Estimates, from a fitted model

# ML-estimated thermal conductivity [W/(m K)]; ML-estimated modulus of compression [GPa]; ML-estimated shear modulus [GPa]; ML-estimated Debye temperature [kelvin]
AgGa2, 60 80 21.6 230
KLiS0.98Se0.02, 2.9 29.9 18.2 350
Tl3AgS2, 0.45 24.0 9.6 120
Ca3.7Ce0.3Bi3, 0.9 41.3 21.4 190
KY(SO4)2, 2.5 46.8 24.6 380
Sr(CuS)2, 1.6 71 33.1 300
Cd0.25Ni0.75F2, 3.5 102 38.8 400
Er2Tb2Lu2Si6O21, 3.7 159 65 480
Ni5(SnSb)2, 27 124 54 290
Ca0.8Sr0.2F2, 4.3 79 39.8 470
MgLa2SiO6, 5.5 166 87 510
Ge2C, 70 138 104 550
CuBr2BiS, 0.73 34.3 15.3 170
LaCoSeO, 2.5 75 36.4 260
LiBrO3, 1.4 30.4 19.4 320
K4TeH2O6 (P21/c), 1.1 35.3 16.7 300
SrTa15S27, 3.1 87 48.1 290
ScCd2PO6, 2.9 131 52 420
CaBi4O7, 1.3 52 29.2 240
Pb0.79Sr0.21Se, 1.0 51 26.0 180
BeAl1.98Cr0.02O4, 29 243 160 1000
Y2Zr2O7, 2.2 167 92 580
TbMo6Se8, 1.4 80 38.9 260
KSc(ReO3)2, 4.8 168 81 460